W migration by the vacancy mechanism in W5Al in Cmmm (path: the easiest) was studied in ML-r2SCAN on a learned potential's paths, where its migration energy barrier equals 2.20 eV.

V(Sr) migration in Sc2Sr3O5Se in P4/mmm (ion charge: 2, path: the easiest) was studied in ML-HSE06 on a learned potential's paths, where its migration energy barrier equals 1.57 eV.